Machine-learning estimates, not calculations

rhombohedral MgTiO3 (10-14) deposited on cubic GeTe (110) was studied in ML-estimated r2SCAN+rVV10, where its work of interfacial separation equals 0.6 J m-2.
Ca (001)/BaO-terminated BaZrO3 (001) was studied in ML-estimated r2SCAN+rVV10 (remark: this method failed a lab check: a work of adhesion's change between two substrates), where its work of separation (WoS) equals 0.6 J m-2.
tetragonal Sr4As2O (001) deposited on cubic CaSe (100) was studied in ML-estimated r2SCAN+rVV10, where its work of interfacial separation equals 0.4 J m-2.
cubic LiBr (110) deposited on SiC (110) (F-43m) was studied in ML-estimated r2SCAN+rVV10, where its work of interfacial separation equals 0.7 J m-2.
Within ML-estimated r2SCAN+rVV10, cubic RuAl (100) deposited on B2 HoMg (110) is found to have a work of interfacial separation of 4.3 J m-2.
Fm-3m Au(110) on Pnma TiSi(110) was studied in ML-estimated r2SCAN+rVV10, where its work of interfacial separation equals 2.8 J m-2.
Within ML-estimated r2SCAN+rVV10, Sb(0001) on Ti-ended TiB2(0001) (aluminium diboride structure) (remark: this method has passed no lab check, and failed one on pairs that react) is found to have a work of separation (WoS) of 2.5 J m-2.
Within ML-estimated r2SCAN+rVV10, orthorhombic Co2Si (001) deposited on orthorhombic TiSi (001) is found to have a work of interfacial separation of 3.5 J m-2.
β-Mo2N (001) deposited on bcc Ta (110) was studied in ML-estimated r2SCAN+rVV10, where its work of interfacial separation equals 4.6 J m-2.
Within ML-estimated r2SCAN+rVV10, L12 ScRh3 (110) deposited on rhombohedral RbYS2 (11-20) (remark: this method failed a lab check: work of separation) is found to have a work of interfacial separation of 1.5 J m-2.
Within ML-estimated r2SCAN+rVV10, rhombohedral NiTiO3 (0001) deposited on trigonal ZrS2 (0001) is found to have a work of interfacial separation of 0.8 J m-2.
monoclinic Co2Al9 (101) deposited on trigonal MgI2 (0001) was studied in ML-estimated r2SCAN+rVV10 (remark: this method failed a lab check: work of separation), where its work of interfacial separation equals 0.3 J m-2.
Within ML-estimated r2SCAN+rVV10, L21 Co2FeAl (110) deposited on orthorhombic PbBi2S4 (001) (remark: this method failed a lab check: work of separation) is found to have a work of interfacial separation of 2.1 J m-2.
C15 YRh2 (100) deposited on rhombohedral BaTiF6 (10-10) was studied in ML-estimated r2SCAN+rVV10 (remark: this method failed a lab check: work of separation), where its work of interfacial separation equals 0.9 J m-2.
β′-TaRu (101) deposited on tetragonal Ba2SnO4 (001) was studied in ML-estimated r2SCAN+rVV10 (remark: this method failed a lab check: work of separation), where its work of interfacial separation equals 1.8 J m-2.
hexagonal Sm (0001) deposited on cubic GaP (110) was studied in ML-estimated r2SCAN+rVV10 (remark: this method failed a lab check: work of separation), where its work of interfacial separation equals 2.3 J m-2.
tetragonal Cu2ZnGeSe4 (101) deposited on orthorhombic Na3AgO2 (011) was studied in ML-estimated r2SCAN+rVV10, where its work of interfacial separation equals 1.3 J m-2.
Within ML-estimated r2SCAN+rVV10, cubic AuZn (110) deposited on pyrite-type RuTe2 (110) (remark: this method failed a lab check: work of separation) is found to have a work of interfacial separation of 1.7 J m-2.
antifluorite Na2O (111) deposited on β-Lu2Si2O7 (010) was studied in ML-estimated r2SCAN+rVV10, where its work of interfacial separation equals 1.5 J m-2.
Within ML-estimated r2SCAN+rVV10, delafossite PtCoO2 (0001) deposited on orthorhombic Rb2S3 (110) (remark: this method failed a lab check: work of separation) is found to have a work of interfacial separation of 1.9 J m-2.
Within ML-estimated r2SCAN+rVV10, cubic Mo3Si (100) deposited on fcc Th (110) is found to have a work of interfacial separation of 3.4 J m-2.
Within ML-estimated r2SCAN+rVV10, tetragonal CoPt (101) deposited on cubic Dy2O3 (110) (remark: this method failed a lab check: work of separation) is found to have a work of interfacial separation of 1.4 J m-2.
Within ML-estimated r2SCAN+rVV10, trigonal SrMg2As2 (10-11) deposited on cubic SrS (100) is found to have a work of interfacial separation of 0.9 J m-2.
Within ML-estimated r2SCAN+rVV10, α-Ga (001) deposited on hexagonal Al5C3N (0001) (remark: this method failed a lab check: work of separation) is found to have a work of interfacial separation of 0.8 J m-2.